Properties predicted by machine learning for real and hypothetical materials (not simulated directly).

Re(0001) [P63/mmc]/LiZnP(110) [F-43m]
functional: ML-r2SCAN+rVV10 with HSE06 band edges
remark: this method failed a lab check
n-SBH: 0.5 eV

Pt(110) [Fm-3m]/Ag2SO4(001) [Fddd]
functional: ML-r2SCAN+rVV10 with HSE06 band edges
remark: this method failed a lab check
n-SBH: 1.8 eV

Ni2In3(10-10) [P-3m1]/CsHgI3(100) [Pm-3m]
functional: ML-r2SCAN+rVV10 with HSE06 band edges
remark: this method failed a lab check
n-SBH: -0.2 eV

Dy(0001) [P63/mmc]/KAgO(110) [I4/mmm], coincidence cell 2
functional: ML-r2SCAN+rVV10 with HSE06 band edges
remark: this method failed a lab check; 4f levels left out
n-SBH: 0.4 eV

Ti3Al(10-10) [P63/mmc]/InSe(0001) [P63/mmc]
functional: ML-r2SCAN+rVV10 with HSE06 band edges
remark: this method failed a lab check
n-SBH: 0.7 eV

Nb3Pt(100) [Pm-3n]/CaCd2P2(0001) [P-3m1]
functional: ML-r2SCAN+rVV10 with HSE06 band edges
remark: this method failed a lab check
n-SBH: 0.7 eV

NiSi(001) [Pnma]/Ca2Ge(001) [Pnma]
functional: ML-r2SCAN+rVV10 with HSE06 band edges
remark: this method failed a lab check
n-SBH: 0.6 eV

P63/mmc AuSn(10-10) on I-42d ZnGeAs2(101)
functional: ML-r2SCAN+rVV10 with HSE06 band edges
remark: this method failed a lab check
n-SBH: 0.7 eV

HfSi2(010) [Cmcm]/InGaO3(0001) [P63/mmc]
functional: ML-r2SCAN+rVV10 with HSE06 band edges
remark: this method failed a lab check
n-SBH: -0.3 eV

P6/mmm YSi2(10-11) on F-43m LuNiSb(110)
functional: ML-r2SCAN+rVV10 with HSE06 band edges
remark: this method failed a lab check
n-SBH: 0.2 eV

Pd4Se(100) [P-421c]/Mg2NF(001) [I41/amd]
functional: ML-r2SCAN+rVV10 with HSE06 band edges
remark: this method failed a lab check
n-SBH: 2.1 eV

LaMg(100) [Pm-3m]/Bi2Te2Se(0001) [R-3m]
functional: ML-r2SCAN+rVV10 with HSE06 band edges
remark: this method failed a lab check
n-SBH: -0.6 eV

Zr(0001) [P63/mmc]/La2O2S(0001) [P-3m1]
functional: ML-r2SCAN+rVV10 with HSE06 band edges
remark: this method failed a lab check
n-SBH: 0.6 eV

HfSiS(001) [P4/nmm]/BaTe(100) [Fm-3m]
functional: ML-r2SCAN+rVV10 with HSE06 band edges
remark: this method failed a lab check
n-SBH: 1.8 eV

TiAlN2(001) [P4/mmm] [rock salt (100)]/Al2O3(100) [C2/m]
functional: ML-r2SCAN+rVV10 with HSE06 band edges
remark: this method failed a lab check
n-SBH: 0.9 eV

Mo2GaC(10-12) [P63/mmc]/SiO2(101) [I-42d]
functional: ML-r2SCAN+rVV10 with HSE06 band edges
remark: this method failed a lab check
n-SBH: 3.1 eV

SrGa4(101) [I4/mmm]/MgWO4(010) [P2/c]
functional: ML-r2SCAN+rVV10 with HSE06 band edges
remark: this method failed a lab check
n-SBH: 0.4 eV

Fm-3m Co2MnSn(110) on P-4m2 HgCdTe2(100) [zincblende (110)]
functional: ML-r2SCAN+rVV10 with HSE06 band edges
remark: this method failed a lab check
n-SBH: -0.5 eV

P4/mmm Sr2Nb5O9(001) on Pnma YAlO3(110)
functional: ML-r2SCAN+rVV10 with HSE06 band edges
remark: this method failed a lab check
n-SBH: 2.9 eV

C2/m Ni3Sn4(100) on R-3m Ca2PI(0001)
functional: ML-r2SCAN+rVV10 with HSE06 band edges
remark: this method failed a lab check
n-SBH: 1.1 eV

Mo3Te4(10-11) [R-3]/NaF(100) [Fm-3m]
functional: ML-r2SCAN+rVV10 with HSE06 band edges
remark: this method failed a lab check
n-SBH: 4.6 eV

PtSe2(0001) [P-3m1]/Ge(100) [Fd-3m]
functional: ML-r2SCAN+rVV10 with HSE06 band edges
remark: this method failed a lab check
n-SBH: 0.6 eV

P63/mmc Ti2InN(0001) on I41/amd TiO2(101)
functional: ML-r2SCAN+rVV10 with HSE06 band edges
remark: this method failed a lab check
n-SBH: 0.1 eV

NbSe2(0001) [P63/mmc]/BaSiF6(11-20) [R-3m]
functional: ML-r2SCAN+rVV10 with HSE06 band edges
remark: this method failed a lab check
n-SBH: 5.4 eV